Surrogate-model predictions

formula & symmetry & case & functional & remark & result \\
\hline
zinc-blende SiGe & F-43m & Fe–Sn defect pair (Fe_i–Sn_Ge), chemically ordered alloy & estimated HSE06 & - & binding energy for Fermi level at the valence band maximum (energy cost of separating the pair) 0.09 eV \\
h-boron nitride & P6_3/mmc & Fe–S defect pair (Fe_i–S_N) & ML-estimated HSE06 & shallow levels aren't counted & (+/2+) level relative to the valence band maximum 1.81 eV \\
zinc-blende ZnSe & F-43m & As on Zn's site next to In on Zn's site & ML-predicted HSE06 & - & binding energy for As_Zn[0] + In_Zn[+] -> (As_Zn-In_Zn)[+] (energy cost of separating the pair) 0.18 eV \\
2H-tungsten disulphide & P6_3/mmc & N–Fe defect pair (N_i–Fe_i) & ML-HSE06 & - & binding energy for Fe_i[+] + N_i[0] -> (Fe_i-N_i)[+] (energy cost of separating the pair) 1.41 eV \\
monoclinic zirconium oxide & P2_1/c & F–W defect pair (F_i–W_Zr) & ML-predicted HSE06 & - & binding energy for W_Zr[-] + F_i[-] -> (W_Zr-F_i)[2-] (energy cost of separating the pair) -0.05 eV \\
anatase (titania) & - & vanadium interstitial adjacent to a Sr atom occupying a Ti lattice site & surrogate HSE06 & shallow levels aren't counted & (2-/-) level relative to the valence band maximum 3.58 eV \\
molybdenite (molybdenum(IV) sulfide) & P6_3/mmc & N–Ag defect pair (N_i–Ag_Mo) & ML-HSE06 & - & binding energy for Ag_Mo[-] + N_i[0] -> (Ag_Mo-N_i)[-] (energy cost of separating the pair) 1.18 eV \\
alpha-quartz silicon dioxide & P3_221 & C–P defect pair (C_i–P_Si) & ML-predicted HSE06 & - & binding energy for Fermi level at the conduction band minimum (energy cost of separating the pair) 0.14 eV \\